Zr3Sn electrode on a-SiO2 by ML-r2SCAN (remark: a learned potential made the glass) => ideal work of separation with unrelaxed surfaces 1.30 J/m^2
largely disordered Sc3Au electrode on a-HfSiO4, interfacial oxygen 2 nm⁻² by ML-r2SCAN (remark: a learned potential made the glass) => ideal work of separation with unrelaxed surfaces 3.40 J/m^2
crystalline PtBi electrode on a-SiO2 by ML-r2SCAN (remark: a learned potential made the glass) => ideal work of separation with unrelaxed surfaces 0.04 J/m^2
Sr3Ir electrode on a-HfO2, interfacial oxygen 7 nm⁻² by ML-r2SCAN (remark: a learned potential made the glass) => ideal work of separation with unrelaxed surfaces 2.80 J/m^2
crystalline Ta3ZrC4 on amorphous ZrO2 by ML-r2SCAN (remark: a learned potential made the glass) => ideal work of separation with unrelaxed surfaces 2.07 J/m^2
La electrode on a-ZrO2, interfacial oxygen 4.5 nm⁻² by ML-r2SCAN (remark: a learned potential made the glass) => ideal work of separation with unrelaxed surfaces 4.34 J/m^2
crystalline Ti3Mo electrode on a-ZrO2 by ML-r2SCAN (remark: a learned potential made the glass) => ideal work of separation with unrelaxed surfaces 4.48 J/m^2
Ca3Bi on amorphous HfSiO4 by ML-r2SCAN (remark: a learned potential made the glass) => ideal work of separation with unrelaxed surfaces 2.53 J/m^2
Mg3Os electrode on a-HfO2 by ML-r2SCAN (remark: a learned potential made the glass) => ideal work of separation with unrelaxed surfaces 1.98 J/m^2
W3Zr on amorphous ZrO2 by ML-r2SCAN (remark: a learned potential made the glass) => ideal work of separation with unrelaxed surfaces 3.57 J/m^2
crystalline W3Zr electrode on a-HfO2, interfacial oxygen 7 nm⁻² by ML-r2SCAN (remark: a learned potential made the glass) => ideal work of separation with unrelaxed surfaces 3.27 J/m^2
crystalline MoRh electrode on a-HfO2, interfacial oxygen 2 nm⁻² by ML-r2SCAN (remark: a learned potential made the glass) => ideal work of separation with unrelaxed surfaces 2.65 J/m^2
Sr3Ir on amorphous SiO2 by ML-r2SCAN (remark: a learned potential made the glass) => ideal work of separation with unrelaxed surfaces 2.38 J/m^2
RuSr electrode on a-HfO2 by ML-r2SCAN (remark: a learned potential made the glass) => ideal work of separation with unrelaxed surfaces 2.33 J/m^2
CoIr electrode on a-HfO2, interfacial oxygen 2 nm⁻² by ML-r2SCAN (remark: a learned potential made the glass) => ideal work of separation with unrelaxed surfaces 2.18 J/m^2
NiPt electrode on a-HfO2 by ML-r2SCAN (remark: a learned potential made the glass) => ideal work of separation with unrelaxed surfaces 1.85 J/m^2